# Estimates from a network trained on simulations for possibly hypothetical materials

Formula, Space group, Case, Functional, Remark, Result
Cmmm Nb5B6(010) covered by Fm-3m Au(111), -, -, ML-r2SCAN+rVV10, this method failed a lab check, work of separation 3.8 J/m²
Ba4GaBiTeSe10, Cm, "(11-1) surface, from the bulk band edges", ML-r2SCAN+rVV10, -, ionization energy 4.9 eV
Zr7V8AlN16, P-1, -, ML-r²SCAN, -, formation energy -1.5 eV/atom
Cr2MnN3 (chromium manganese nitride), Imm2, (100)-oriented surface, ML-RPBE, -, adsorption energy of OH by RPBE -0.3 eV
Mg4Te3Se, P-4m2, at 300 K, ML-r²SCAN, -, isotopically pure lattice thermal conductivity 11 W/(m K)
Rb2CrI2Cl2, P21/m, -, ML-r2SCAN+U+rVV10, -, hole mass 5 m_e
Sr6O14, P2_1/c, -, ML-DD-r2SCANH with spin-orbit coupling, -, estimated band gap 5.9 eV
Pb2Mn3O8 (lead manganese oxide), P222_1, -, ML-r²SCAN, -, static dielectric constant 24
YCuAl3 intermetallic, Pnma, -, ML-r²SCAN, -, plasma frequency 3.6 eV
ordered Ba0.5Sr0.5ZnOSe, P3m1, carbon incorporated on the oxygen sublattice (CO), ML-HSE06, further charges may be stable, transition level above valence band (0/-1) 2.5 eV
Nb3ZrC2N2, R-3m, -, ML-r²SCAN, -, phonon-limited resistivity at 300 K 43 μΩ cm
Mo3P4Pt3N4, Pmmm, -, ML-r²SCAN, -, phonon-limited resistivity at 300 K 24 μΩ cm